{"formula": "LaY2ScTe6", "sg": "Fdd2", "xc": "ML-r²SCAN+rVV10", "estimated energy band gap [eV]": 0.96}
{"formula": "Dy2OS2", "sg": "P2_1/c", "case": "Hf_Dy center, optimal growth conditions for forming the defect", "xc": "ML-r²SCAN with HSE06 band edges", "remark": "further charges may be stable", "defect formation energy E^f for a mid-gap Fermi level [eV]": -0.15}